Surrogate-model predictions for possibly hypothetical materials (not calculations)

Calculations on orthorhombic Zr6Fe2Zn [Immm, No. 71] with ML-r²SCAN yield a minimum plasma energy ħω_p of 1.63 eV.